Formula & Symmetry & Case & Functional & Remark & Result \\
\hline
orthorhombic CaPtIn$_{2}$ & Cmcm, #63 & - & ML-r2SCAN & - & bulk modulus 73 GPa \\
SnGe2P3S9F3 & P21/c & neutral F vacancy, F-rich & ML-r²SCAN+rVV10 & - & defect formation energy 3.7 eV \\
film of PdTa on a-Al$_{2}$O$_{3}$ & - & - & ML-r2SCAN & a learned potential made the glass; this method failed a lab check & effective work function 4.3 eV \\
In contact on F-terminated diamond(001) & - & - & ML-r²SCAN with HSE06 band edges & this method failed a lab check & electron barrier 1.1 eV \\
tetragonal Nb$_{4}$GeBi$_{2}$ & I4/mcm, #140 & - & ML-r2SCAN & - & shear modulus 67 GPa \\
Ca2SnI3 & P-3m1 & - & ML-r²SCAN+rVV10 & - & energy of formation -1.5 eV/atom \\
hexagonal YScPt$_{4}$Al$_{2}$ & P$\bar{6}$m2, #187 & - & ML-r2SCAN & - & energy of formation -1.3 eV/atom \\
Ta3Re2C3 & I4/mmm & - & ML-r2SCAN & - & energy of formation -0.4 eV/atom \\
MgCd3GeSO9 & P-1 & - & ML-r2SCAN & - & energy of formation -1.7 eV/atom \\
cubic Ir & Fm$\bar{3}$m, #225 & In at infinite dilution & ML-r2SCAN & - & heat of solution from its element 0.5 eV \\
ZrV2Ni2 & P4/mbm & - & ML-r2SCAN & - & energy of formation -0.2 eV/atom \\
P in the Cu matrix (T = 750 K) & - & - & ML-r2SCAN & - & free energy of segregation to grain boundaries -0.8 eV \\
monoclinic Cs$_{28}$Ra$_{7}$Cd$_{8}$HgTe$_{30}$ & C2/c, #15 & - & ML-r²SCAN+rVV10 & - & estimated band gap 1.7 eV \\
β-Al$_{0.25}$In$_{0.25}$Ga$_{1.5}$O$_{3}$/β-(Al$_{x}$Ga$_{1-x}$)$_{2}$O$_{3}$ (x = 0.25) heterojunction grown on β-AlIn$_{0.25}$Ga$_{0.75}$O$_{3}$(001) & - & - & an ML model of a dielectric-dependent hybrid with spin–orbit coupling & this method failed a lab check & electron barrier from the first layer into the second 0.4 eV \\
rhombohedral Ba$_{3}$Fe$_{2}$O$_{6}$ & R$\bar{3}$c, #167 & (11$\bar{2}$6) face, from the bulk band edges & ML-r²SCAN+U & - & ionization energy 4.0 eV \\
tetragonal SrGe$_{2}$P$_{2}$ & P4$_{2}$mc, #105 & Ge-site vacancy (VGe), at the chemical potential limit most favorable to the defect & ML-r²SCAN with HSE06 band edges & further charges may be stable & formation energy with Fermi level in mid gap 1.3 eV \\